Y2Ga3Ge [Pmm2]; ML-DFT-r2SCAN; ω_p,min 3.75 eV
Zn3AuCa [Cmcm, orthorhombic]; ML-DFT-r2SCAN; ω_p,min 4.94 eV
Ni5Te2S6 [C2/m, monoclinic]; ML-DFT-r2SCAN; ω_p,min 1.99 eV
Ti6Ge2C [P-3m1, trigonal]; ML-DFT-r2SCAN; ω_p,min 1.74 eV
GaKGe [P63/mmc, hexagonal]; ML-r2SCAN+rVV10; ω_p,min 0.35 eV
Pt4Pd7Ir [P-3m1, trigonal]; ML-DFT-r2SCAN; ω_p,min 4.64 eV
ZnMo9Sb2 [P42/m, tetragonal]; ML-DFT-r2SCAN; ω_p,min 2.99 eV
Mo3Ta4Sc [P4/mmm, tetragonal]; ML-DFT-r2SCAN; ω_p,min 3.65 eV
MnAgAu4Ga2 [R-3m]; ML-DFT-r2SCAN; ω_p,min 5.75 eV
Au5RhCu3Zn9Ti7 [Pmma, orthorhombic]; ML-DFT-r2SCAN; ω_p,min 1.61 eV
Sr2Zn5Si [Cmcm]; ML-DFT-r2SCAN; ω_p,min 2.49 eV
Ir21CuMg3Sr2 [Pmmm, orthorhombic]; ML-DFT-r2SCAN; ω_p,min 2.37 eV
Ca3InAl3 [Cm]; ML-DFT-r2SCAN; ω_p,min 1.98 eV
Mg2Li2W [Cmmm, orthorhombic]; ML-DFT-r2SCAN; ω_p,min 3.31 eV
Zn6Au5Ga [Immm, orthorhombic]; ML-DFT-r2SCAN; ω_p,min 6.89 eV
Bi4Rh3TaLa2 [Pbam, orthorhombic]; ML-DFT-r2SCAN; ω_p,min 1.40 eV